Q: What does ML-DFT (r2SCAN) give for Ru2Co4Mg2NO (No. 123)?
A: The cohesive energy is 4.56 eV/atom.

Task: estimate the ML-DFT (r2SCAN) result for CdLi2O2 (No. 164).
Answer: cohesive energy 3.68 eV/atom